InGaP (In content 18.75%)/InAlP (In content 6.25%) heterostructure on AlP0.75Sb0.25(001)
functional: ML-HSE06 + SOC
remark: this method failed a lab check
conduction band offset (In0.0625Al0.9375P relative to In0.1875Ga0.8125P): -0.45 eV

InGaN (In content 18.75%)/InGaN (In content 18.75%) heterostructure on ZnO(0001)
functional: ML-HSE06 + SOC
remark: this method failed a lab check
conduction band offset (second layer relative to the first layer): 0.00 eV

AlAsP (P content 50%)/ZnSTe (Te content 75%) heterostructure on GaP(001)
functional: ML-HSE06 + SOC
remark: this method failed a lab check
conduction band offset (ZnS0.25Te0.75 relative to AlAs0.5P0.5): 0.38 eV

Ag/ZnSe heterostructure on Si0.375Ge0.625(001)
functional: ML-HSE06 + SOC
remark: this method failed a lab check
conduction band offset (ZnSe relative to Ag): 0.35 eV

AlAsP (P content 93.75%)/AlAsP (P content 12.5%) heterostructure on GaAs(001)
functional: ML-HSE06 + SOC
remark: this method failed a lab check
conduction band offset (AlAs0.875P0.125 relative to AlAs0.0625P0.9375): 0.37 eV

In0.625Ga0.375P0.1875Sb0.8125/InAsSb (Sb content 6.25%) heterostructure on GaSb(001)
functional: ML-HSE06 + SOC
remark: this method failed a lab check
conduction band offset (InAs0.9375Sb0.0625 relative to In0.625Ga0.375P0.1875Sb0.8125): -0.61 eV

In0.75Ga0.25As0.8125Sb0.1875/GaAsSb (Sb content 75%) heterostructure on InP(001)
functional: ML-HSE06 + SOC
remark: this method failed a lab check
conduction band offset (GaAs0.25Sb0.75 relative to In0.75Ga0.25As0.8125Sb0.1875): 0.70 eV

In0.0625Ga0.9375As0.625P0.375/GaAsP (P content 68.75%) heterostructure on GaAs(001)
functional: ML-HSE06 + SOC
remark: this method failed a lab check
conduction band offset (GaAs0.3125P0.6875 relative to In0.0625Ga0.9375As0.625P0.375): 0.05 eV

Hg0.3125Zn0.6875Se0.5625Te0.4375/AlGaAs (Al content 93.75%) heterostructure on GaAs(001)
functional: ML-HSE06 + SOC
remark: this method failed a lab check
conduction band offset (Al0.9375Ga0.0625As relative to Hg0.3125Zn0.6875Se0.5625Te0.4375): 0.50 eV

ZnMgS (Zn content 6.25%)/MgSSe (Se content 31.25%) heterostructure on GaAs(001)
functional: ML-HSE06 + SOC
remark: this method failed a lab check
conduction band offset (MgS0.6875Se0.3125 relative to Zn0.0625Mg0.9375S): -0.02 eV

Ge0.875Sn0.125/Al0.4375Ga0.5625As on GaAs0.5P0.5(110)
functional: ML-HSE06 + SOC
remark: this method failed a lab check
conduction band offset (Al0.4375Ga0.5625As relative to Ge0.875Sn0.125): 0.50 eV

GaAs/GaSb heterostructure on In0.75Ga0.25As(110)
functional: ML-HSE06 + SOC
remark: this method failed a lab check
conduction band offset (GaSb relative to GaAs): 0.86 eV

CdSeTe (Te content 68.75%)/AlGaSb (Al content 25%) heterostructure on GaSb(001)
functional: ML-HSE06 + SOC
remark: this method failed a lab check
conduction band offset (Al0.25Ga0.75Sb relative to CdSe0.3125Te0.6875): 0.49 eV

Al0.25Ga0.75As0.125Sb0.875/Al0.6875Ga0.3125As0.25Sb0.75 heterostructure on In0.875Al0.125As(001)
functional: ML-HSE06 + SOC
remark: this method failed a lab check
conduction band offset (Al0.6875Ga0.3125As0.25Sb0.75 relative to Al0.25Ga0.75As0.125Sb0.875): 0.23 eV

AlGaSb (Al content 93.75%)/InGaAs (In content 75%) heterostructure on InP(110)
functional: ML-HSE06 + SOC
remark: this method failed a lab check
conduction band offset (In0.75Ga0.25As relative to Al0.9375Ga0.0625Sb): -0.80 eV

AlAsSb (Sb content 25%)/InGaAs (In content 62.5%) heterostructure on InP(110)
functional: ML-HSE06 + SOC
remark: this method failed a lab check
conduction band offset (In0.625Ga0.375As relative to AlAs0.75Sb0.25): -0.86 eV